ML-r²SCAN predicts that tetragonal Sn2Ge3AsS8 (space group #111) has a compression modulus of 24.6 GPa.
ML-r2SCAN with hybrid band edges predicts that the interface between amorphous B0.9Sc0.1O1.5 and SiGe3 (remark: a learned potential made the glass; this method failed a lab check) has a ΔE_c (B0.9Sc0.1O1.5 relative to SiGe3) of 4.22 eV.
ML-r²SCAN gives monoclinic Zr3Zn4Ni2 (space group #12) a compression modulus of 126 GPa.
ML-r2SCAN+rVV10 predicts that monoclinic YAs2 (space group #14) has a mean κ_lat at room temperature with no phonon–isotope scattering (r2SCAN phonon BTE) of 6.1 W/mK.
ML-r2SCAN+rVV10 with HSE06 band edges predicts that a tetragonal TiH2(101)/tetragonal ZnAl2Te4(100) stack (remark: this method failed a lab check) has a barrier height Φ_Bn of 1.02 eV.
ML-r²SCAN predicts that tetragonal Ti4Cu4Br3Cl3O2 (space group #111) has an average linear thermal expansion coefficient at room temperature of 18.7 ×10⁻⁶ K⁻¹.
ML-r2SCAN+rVV10 with HSE06 band edges gives I4/mmm Sr4P2O(101) on P63/mmc SrAgP(10-14), fit 2 a hole barrier from Sr4P2O into SrAgP of -1.16 eV.
ML-HSE predicts that a neutral S monovacancy in orthorhombic Li2SiSe2S (space group #36) (S-rich growth conditions) has an energy of formation of 2.95 eV.